Surrogate-model predictions (not first-principles results):

formula & functional & remark & conduction band offset Ec(second layer) − Ec(first layer) [eV] \\
\hline
junction between Al0.625Ga0.375As0.75Sb0.25 and Al0.3125Ga0.6875As0.9375P0.0625, (001) orientation, at the in-plane lattice constant of InP & ML-HSE06+SOC & this method failed a lab check & -0.33 \\
junction between Ga0.3125Al0.6875As and Al0.625Ga0.375As0.4375P0.5625, (001) orientation, at the in-plane lattice constant of GaAs0.875P0.125 & ML-HSE06+SOC & this method failed a lab check & -0.20 \\
junction between aluminum phosphide and Hg0.0625Zn0.9375S0.625Se0.25Te0.125, (110) orientation, at the in-plane lattice constant of Al0.125Ga0.875P & ML-HSE06+SOC & this method failed a lab check & 0.23 \\
junction between Ga0.75In0.25As and Al0.875In0.125As, (001) orientation, at the in-plane lattice constant of GaAs & ML-HSE06+SOC & this method failed a lab check & 0.39 \\
junction between gallium arsenide and Al0.625Ga0.375As0.125P0.875, (110) orientation, at the in-plane lattice constant of Al0.25Ga0.75P & ML-HSE06+SOC & this method failed a lab check & -0.13 \\
junction between gallium arsenide and In0.3125Al0.6875As0.875P0.125, (110) orientation, at the in-plane lattice constant of GaAs & ML-HSE06+SOC & this method failed a lab check & 0.09 \\
In0.5625Al0.125Ga0.3125As/AlAs0.625Sb0.375 on InP(001) & ML-HSE06+SOC & this method failed a lab check & 0.73 \\
junction between Al0.125Ga0.875P0.625Sb0.375 and aluminum phosphide, (001) orientation, at the in-plane lattice constant of MgS0.75Te0.25 & ML-HSE06+SOC & this method failed a lab check & -0.53 \\
In0.875Al0.125As/MgS0.375Se0.625 on InP(110) & ML-HSE06+SOC & this method failed a lab check & 0.91 \\
junction between cadmium sulfide and Ga0.625In0.375As, (001) orientation, at the in-plane lattice constant of GaAs & ML-HSE06+SOC & this method failed a lab check & 0.22 \\
junction between In0.4375Al0.5625As0.4375P0.5625 and indium phosphide, (110) orientation, at the in-plane lattice constant of InP & ML-HSE06+SOC & this method failed a lab check & -0.38 \\
junction between aluminum phosphide and GaP0.8125As0.1875, (001) orientation, at the in-plane lattice constant of In0.0625Al0.9375P & ML-HSE06+SOC & this method failed a lab check & 0.59 \\